Estimates for ideal, clean interfaces

With estimated r2SCAN+rVV10, we obtain for the Te2O5 (10-1)/K2Se (111) interface a work of separation of 0.67 J/m².
Calculations on the Li (110)/CaCN2 (11-20) interface with estimated r2SCAN+rVV10 (remark: this method failed a lab check: work of separation) yield a work of separation of 0.8 J/m².